Surrogate-model predictions (not first-principles results).

Task: estimate the ML-r2SCAN+rVV10 result for bilayer PbSb$_2$Pt$_4$ (remark: this method failed a lab check).
Answer: separation work 0.564 J/m^2

Q: What does ML-r2SCAN+rVV10 give for a film of NiAl(110) on YAlO$_3$(001) (remark: this method failed a lab check)?
A: The work of interfacial separation per unit area is 1.48 J/m^2.

Q: What does ML-r²SCAN give for Gd and Ni on each other's sites in Gd2Ni2O5 (space group Pmc21) (charge: 0)?
A: The E$_f$ (close antisite pair) is 2.31 eV.

Task: estimate the ML-RPBE result for a (001)-oriented surface of CrSi (chromium monosilicide) (space group P4/nmm, no. 129).
Answer: RPBE adsorption energy of H -0.30 eV

Q: What does ML-HSE06+SOC give for CdTe/Zn0.75Mg0.25Se0.1875Te0.8125 on In0.375Ga0.625As(001) (remark: this method failed a lab check)?
A: The CBM of Zn$_{0.75}$Mg$_{0.25}$Se$_{0.1875}$Te$_{0.8125}$ relative to CdTe is 0.66 eV.

Q: What does ML-r2SCAN+rVV10 with HSE06 band edges give for a film of Ce(111) on ZnF$_2$(100)?
A: The electron injection barrier is 0.72 eV.

Task: estimate the ML-r²SCAN result for a (112)-oriented surface of Sr$_{19}$O$_{18}$(O$_2$) (space group P4/nnc, no. 126).
Answer: specific surface energy 0.89 J/m^2

Q: What does ML-DD-RSH-CAM give for F on O's site in CsTaB2O6 (space group Pmn21) (remark: further charges may be stable)?
A: The transition level ε(0/1-) measured from the VBM is 6.22 eV.

Q: What does ML-HSE06 give for a-As$_{29}$Te$_{53}$Se$_{18}$ (remark: a learned potential made the glass)?
A: The predicted E$_{gap}$ (excl. tail states) is 1.43 eV.

Task: estimate the ML model of a dielectric-dependent hybrid+SOC result for the interface of β-Al$_{0.5}$In$_{0.25}$Ga$_{1.25}$O$_3$ with β-AlGa$_{0.5}$In$_{0.5}$O$_3$ on β-Ga$_2$O$_3$(001) (remark: this method failed a lab check).
Answer: VBM of β-Al$_{0.5}$In$_{0.25}$Ga$_{1.25}$O$_3$ relative to β-AlIn$_{0.5}$Ga$_{0.5}$O$_3$ 0.03 eV

Task: estimate the ML-r²SCAN result for WCu$_3$Si$_8$P$_{12}$ (space group P1, no. 1).
Answer: predicted band gap E$_g$ 0.00 eV

Task: estimate the ML-r2SCAN+rVV10 with HSE06 band edges result for the Ca$_2$Si(100)/InAs(110) interface.
Answer: VBM of Ca$_2$Si relative to InAs 0.41 eV

Task: estimate the ML-r2SCAN+rVV10 result for the 1T-TaSe$_2$/1L Bi$_2$Te$_3$ contact.
Answer: unrelaxed work of separation W$_{sep}$ 0.27 J/m^2

Task: estimate the ML-r2SCAN+rVV10 result for Ba$_4$Na$_7$TlS$_8$ (space group R3, no. 146).
Answer: hole effective mass 3.3 mₑ

Task: estimate the ML-PBEsol result for a (102)-oriented surface of BaZnInPb$_2$ (space group I4mm, no. 107).
Answer: E$_{vac}$ − E$_F$ 3.54 eV

Q: What does ML-r²SCAN give for MgIr2Bi (space group P4/mmm)?
A: The shear modulus G is 42.5 GPa.

Q: What does an ML model of a dielectric-dependent hybrid+SOC give for the interface of Ca$_{0.5}$Sr$_{0.5}$TiO$_3$ with LaGaO$_3$ on NdGaO$_3$(001) (remark: this method failed a lab check)?
A: The CBM of LaGaO$_3$ relative to Sr$_{0.5}$Ca$_{0.5}$TiO$_3$ is 1.91 eV.

Task: estimate the ML-r²SCAN result for Sc$_2$RuAs$_3$ (space group R$\bar{3}$m, no. 166).
Answer: plasma frequency ω$_p$ 3.38 eV

Q: What does an ML model of the study of adsorption in HSE06 (starting from r2SCAN+rVV10's structures) give for the (101) surface of PbZn3S4 (space group I-42m)?
A: The HSE06 adsorption energy of CO is -0.25 eV.

Q: What does ML-r²SCAN give for Heusler SnPd2Er (remark: 4f levels left out)?
A: The predicted band gap E$_g$ is 0.00 eV.

Task: estimate the ML-r²SCAN result for Ti5Nb3 (space group Pmm2).
Answer: shear modulus G 29.8 GPa

Task: estimate the ML-r2SCAN+rVV10 result for a (110)-oriented surface of LiDyO$_2$ (space group P2$_1$/c, no. 14) (remark: 4f levels left out).
Answer: IP 4.98 eV

Q: What does ML-r²SCAN give for Ni$_2$AlC$_2$N$_5$ (space group R$\bar{3}$m, no. 166)?
A: The formation energy per atom is -0.25 eV per atom.

Task: estimate the ML-r²SCAN result for LiGa$_6$Cu$_2$Ni$_7$ (space group Cm, no. 8).
Answer: bulk modulus B 153 GPa

Task: estimate the ML-HSE06 result for ordered Na$_{0.5}$Li$_{0.5}$NdMo$_2$O$_8$ (space group C2/c, no. 15) (remark: 4f levels left out).
Answer: predicted band gap E$_g$ 4.79 eV

Task: estimate the ML-PBEsol result for the (111) surface of BaGeTeO6 (space group C2/c).
Answer: specific surface energy 0.77 J/m^2

Task: estimate the ML model of a dielectric-dependent hybrid+SOC result for the interface of β-Ga$_2$O$_3$ with β-Ga$_{1.75}$Al$_{0.25}$O$_3$ on β-Al$_{1.25}$In$_{0.25}$Ga$_{0.5}$O$_3$(010) (remark: this method failed a lab check).
Answer: VBM of β-Ga$_2$O$_3$ relative to β-Al$_{0.25}$Ga$_{1.75}$O$_3$ -0.03 eV

Task: estimate the ML-r²SCAN result for a (20$\bar{2}$1)-oriented surface of InHf$_4$O$_3$ (space group P6$_3$/mmc, no. 194).
Answer: E$_{vac}$ − E$_F$ 3.51 eV

Task: estimate the ML model of a dielectric-dependent hybrid+SOC result for β-AlGaO3/β-AlIn0.5Ga0.5O3 on β-Ga2O3(001) (remark: this method failed a lab check).
Answer: VBM of β-AlGaO$_3$ relative to β-AlIn$_{0.5}$Ga$_{0.5}$O$_3$ -0.17 eV

Q: What does ML-r²SCAN give for Mo$_4$GaC$_2$ (space group Cmcm, no. 63)?
A: The plasma frequency ω$_p$ is 3.69 eV.

Q: What does ML-r²SCAN give for Zr$_2$S (space group C2/m, no. 12)?
A: The plasma frequency ω$_p$ is 2.32 eV.

Q: What does ML-r2SCAN+rVV10 give for Zr$_3$O(0001) on BeS(111)B (remark: this method failed a lab check)?
A: The interface separation energy is 2.45 J/m^2.